Estimates, from a fitted model

Quick answer: KTi2Zn2BrO9 has a room-temperature ML-estimated refractive index of 1.92.